These calculated values have been blurred a little, so none is exact.

The approximate HSE06 + spin-orbit coupling functional places the band offset VBM(first layer) − VBM(second layer) for the InxGa1−xAs (x = 0.875)/In0.8125Ga0.1875As0.75Sb0.25 interface grown on GaSb(001) at -0.27 eV.
The approximate HSE06 + spin-orbit coupling value of the band offset VBM(first layer) − VBM(second layer) for the CdS1−xTex (x = 0.5625)/gallium antimonide interface grown on GaSb(110) is -0.89 eV.
Based on approximate HSE06 + spin-orbit coupling, the band offset VBM(first layer) − VBM(second layer) for In0.375Ga0.625P/In0.125Ga0.875As0.4375P0.5625 on In0.375Ga0.625P(001) is estimated at about -0.33 eV.
Our approximate HSE06 + spin-orbit coupling estimate of the band offset VBM(first layer) − VBM(second layer) for the InxAl1−xAs (x = 0.5)/In0.6875Al0.3125As0.375P0.625 interface grown on In0.75Al0.25P(001) is about 0.17 eV.
For the band offset VBM(first layer) − VBM(second layer) of the InxAl1−xAs (x = 0.875)/AlxGa1−xSb (x = 0.625) interface grown on GaSb(001), approximate HSE06 + spin-orbit coupling yields -0.49 eV.
Modelling the indium phosphide/In0.3125Al0.125Ga0.5625As interface grown on InP(110) with approximate HSE06 + spin-orbit coupling, one finds that the band offset VBM(first layer) − VBM(second layer) is about -0.42 eV.
The band offset VBM(first layer) − VBM(second layer) that approximate HSE06 + spin-orbit coupling assigns to the In0.5625Al0.125Ga0.3125As0.75Sb0.25/indium arsenide interface grown on InAs(110) is about 0.16 eV.
The band offset VBM(first layer) − VBM(second layer) that approximate HSE06 + spin-orbit coupling assigns to the aluminum antimonide/InxAl1−xSb (x = 0.4375) interface grown on InAs0.8125Sb0.1875(110) is -0.42 eV.
Within approximate HSE06 + spin-orbit coupling, the band offset VBM(first layer) − VBM(second layer) for Al0.3125Ga0.6875As/In0.3125Ga0.6875P on GaAs(001) comes to 0.3 eV.
The approximate HSE06 + spin-orbit coupling band offset VBM(first layer) − VBM(second layer) for the InAs1−xSbx (x = 0.1875)/AlxGa1−xSb (x = 0.8125) interface grown on Al0.4375Ga0.5625Sb(001) is about 0.0 eV.
With the approximate HSE06 + spin-orbit coupling functional, the band offset VBM(first layer) − VBM(second layer) for the In0.8125Al0.1875As0.5P0.5/indium phosphide interface grown on InP(110) works out to 0.2 eV.
The band offset VBM(first layer) − VBM(second layer) that approximate HSE06 + spin-orbit coupling assigns to the Si1−xGex (x = 0.28125)/Si0.84375Ge0.125Sn0.03125 interface grown on Si(001) is about 0.12 eV.
Approximate dielectric-dependent hybrid + spin-orbit coupling puts the band offset VBM(first layer) − VBM(second layer) for the β-AlInxGa1−xO3 (x = 0.25)/β-(AlxGa1−x)2O3 (x = 0.375) interface grown on β-Ga2O3(001) (remark: this method failed a lab check: barrier for holes) at -0.13 eV.
For reference, the approximate HSE06 + spin-orbit coupling band offset VBM(first layer) − VBM(second layer) for the Zn0.5625Cd0.4375S0.125Se0.875/Zn0.875Mg0.125S0.3125Te0.6875 interface grown on InP(001) is -0.70 eV.
In this work, the band offset VBM(first layer) − VBM(second layer) for the β-AlInxGa1−xO3 (x = 0.25)/β-(AlxGa1−x)2O3 (x = 0.25) interface grown on β-Ga2O3(010) (remark: this method failed a lab check: barrier for holes) at the approximate dielectric-dependent hybrid + spin-orbit coupling level is about -0.26 eV.
System: the In0.75Al0.25As0.8125P0.1875/indium phosphide interface grown on InP(001); functional: approximate HSE06 + spin-orbit coupling; band offset VBM(first layer) − VBM(second layer): 0.3 eV.
